Approximate values from a learned model for materials that may not exist

When Hf-terminated HfB2(0001) (aluminium diboride type) covered by Mg(0001) is calculated with ML-r2SCAN+rVV10 (remark: this method failed a lab check), the work of separation is 2.65 J/m².